Machine-learning estimates, not calculations

InGaZnO4 (P2/m, no. 10), Na–Al defect pair (Na_{Ga}–Al_{Ga}), ordered alloy / ML-estimated HSE06 / binding energy Eb (n-type limit, EF = Ec, positive = bound): 0.05 eV
monoclinic HfO2 (P2_1/c, no. 14), B–Ag defect pair (B_{Hf}–Ag_{Hf}) / surrogate HSE06 / binding energy Eb ((Ag_{Hf}-B_{Hf})⁺ formed from Ag_{Hf}⁰ + B_{Hf}⁺, positive = bound): 1.45 eV
C (Fd-3m), B on C's site next to interstitial Co / estimated HSE06 / binding energy Eb (neutral defects, positive = bound): 5.42 eV
4H-SiC (P6_3mc, no. 186), Sb–P defect pair (Sb_{Si}–P_{C}) / estimated HSE06 / binding energy Eb (neutral defects, positive = bound): 0.18 eV
zinc-blende GaAs (F-43m), Ca on Ga's site next to interstitial Li / estimated HSE06 / binding energy Eb ((Ca_{Ga}-Li_{i})⁰ formed from Ca_{Ga}⁻ + Li_{i}⁺, positive = bound): 0.43 eV
CuAu-I ordered InGaAs2 (P-4m2), Ge on Ga's site next to a vacancy of In, an ordered alloy / ML-predicted HSE06 / binding energy Eb (EF = Ev + Eg/2, positive = bound): 0.5 eV
2H-AlN, Sn–Li defect pair (Sn_{Al}–Li_{Al}) / ML-estimated HSE06 / binding energy Eb ((Li_{Al}-Sn_{Al})⁰ formed from Li_{Al}⁻ + Sn_{Al}⁺, positive = bound): 0.74 eV
HfZrO4 (Pc), In on Hf's site next to Zn on Zr's site, an ordered alloy / ML-predicted HSE06 / binding energy Eb ((In_{Hf}-Zn_{Zr})⁻ formed from In_{Hf}⁻ + Zn_{Zr}⁰, positive = bound): 0.48 eV
monoclinic ZrO2 (P2_1/c, no. 14), H–K defect pair (H_{i}–K_{Zr}) / estimated HSE06 / binding energy Eb ((K_{Zr}-H_{i})⁰ formed from K_{Zr}⁻ + H_{i}⁺, positive = bound): 0.73 eV
cubic GaP, Ti–S defect pair (Ti_{Ga}–S_{P}) / ML-predicted HSE06 / binding energy Eb (neutral defects, positive = bound): 1.23 eV
low quartz (SiO2), Y–Ga defect pair (Y_{Si}–Ga_{O}) / ML-predicted HSE06 / binding energy Eb ((Ga_{O}-Y_{Si})²⁻ formed from Ga_{O}⁻ + Y_{Si}⁻, positive = bound): -0.74 eV
zinc blende Si0.5Ge0.5, F–Sn defect pair (F_{i}–Sn_{Si}), ordered alloy / estimated HSE06 / binding energy Eb ((Sn_{Si}-F_{i})⁺ formed from Sn_{Si}⁰ + F_{i}⁺, positive = bound): -0.01 eV
ZrSiO4 (I4_1/amd, no. 141), Ti–Sb defect pair (Ti_{Si}–Sb_{Si}) / ML-predicted HSE06 / binding energy Eb ((Sb_{Si}-Ti_{Si})⁺ formed from Sb_{Si}⁺ + Ti_{Si}⁰, positive = bound): 0.07 eV
zincite (ZnO), N–Cu defect pair (N_{i}–Cu_{Zn}) / estimated HSE06 / binding energy Eb ((Cu_{Zn}-N_{i})⁰ formed from Cu_{Zn}⁰ + N_{i}⁰, positive = bound): 0.64 eV
α-Al2O3 (R-3c), Fe on Al's site next to Mo on Al's site / estimated HSE06 / binding energy Eb (EF = Ev + Eg/2, positive = bound): 0.7 eV
β-Ga2O3 (C2/m), Y on Ga's site next to interstitial Cu / ML-HSE06 / binding energy Eb (neutral defects, positive = bound): 0.15 eV